Properties predicted by machine learning:

Calculations on Hf2Cu on 4H-SiC(0001) with ML-r²SCAN with HSE06 band edges (remark: this method failed a lab check) yield an n-type barrier height of 1.2 eV.

Calculations on rhombohedral La₂O₅Sn₂ [R3̄m] with ML-r²SCAN+rVV10 yield an electron effective mass m* of 0.8 m₀.

Calculations on orthorhombic As₃Ba₂Ru [Fmmm] with ML-HSE06 yield an estimated E_g of 0.0 eV.

Calculations on RhAs on 6H-SiC(000-1) with ML-r2SCAN yield an areal energy density of the interface of 1.0 J m⁻².

With ML-r²SCAN+rVV10, we obtain for cubic ordered TiCd₄In₂Te₁.₅Se₄.₅ [P4̄3m] a G of 9 GPa.

Calculations on tetragonal AsCo₃O₁₆Pb₂TiV₃ [I4₁cd] with ML-r²SCAN+U yield a ΔE_f of -2.0 eV per atom.

With ML-r²SCAN+D3, we obtain for melt-quenched amorphous Ge₇Se₇₈Y₁₅ (remark: a learned potential made the glass) a formation energy per atom (ΔE_f) of -0.4 eV per atom.

With ML-r²SCAN+rVV10, we obtain for LaCl3 [Cmcm] a hole effective mass of 1.8 m₀.

Calculations on the (102) surface of ZrCu [Pnma] with ML-r2SCAN yield a specific surface energy of 1.8 J m⁻².

With ML-r2SCAN, we obtain for rhombohedral Ba₂PtSn₄Sr₂Y₆ [R3̄m] a B_0 of 39 GPa.

With ML-r2SCAN, we obtain for monoclinic Ba₆O₁₈W₃Y₂ [P2/c] a G of 63 GPa.

Calculations on monoclinic In₂Na₁₄S₃₃Sn₇Zn₉ [Cm] (at 300 kelvin) with ML-r2SCAN yield a lattice thermal conductivity without isotope scattering of 1.1 W/m-K.